# Output of a DFT surrogate for materials that may not exist (not simulated directly)

## cubic ScRuIrAl (F-43m, cubic)
ML-DFT-r2SCAN results
interband part of Im ε(ω) at a photon energy of 3 eV: 10.1

## Y4Co5Si4Ni2Pd3 (R3)
ML-DFT-r2SCAN results
E_coh: 5.09 eV atom⁻¹

## orthorhombic LaBiTeO₂ (Pnnm, orthorhombic)
ML-GW (G₀W₀@r2SCAN) results
estimated direct gap E_g,dir with spin-orbit coupling included: 1.69 eV

## orthorhombic Fe₂In (Pnma, orthorhombic)
ML-DFT-r2SCAN results
second-order elastic constant C66: 66.5 GPa

## Imma nickel ferrite (100) [spinel (110)] with a Fm-3m calcium oxide (100) overlayer
ML-r2SCAN+rVV10 results
interfacial dipole energy: -1.99 eV

## trigonal ZrMg₃Al₈ (P3m1, trigonal)
ML-DFT-r2SCAN results
reflectivity (450 nm): 70.8 %

## GdCoAu2 (Cmmm)
ML-DFT-r2SCAN results
product of bulk resistivity and mean free path (ρ_0λ) along the optimal axis: 17.0 ×10⁻¹⁶ Ω m²

## Ca5Ni4V6O24 (I4122)
ML-DFT-HSE06 results
refr. index: 1.98

## triclinic C₂₂H₃₆N₂O₈Cu₂ (P-1, triclinic)
ML-r2SCAN+rVV10 shifted to the HSE06 gap results
ν_d: 39.6

## monoclinic La₂ZrIn₃Se₃O₅ (P2₁/c, monoclinic)
ML-r2SCAN shifted to the HSE06 gap results
refractive index n (λ → ∞): 2.63

## hexagonal Y₃ZnIn₃Si₂ (P-62m, hexagonal)
ML-DFT-r2SCAN results
reflectivity (650 nm): 55.6 %

## tetragonal MgV₅Si₂Mo₃Os₂ (I4/mmm, tetragonal)
ML-DFT-r2SCAN results
rms electron group velocity at E_F: 3.28 ×10⁵ m/s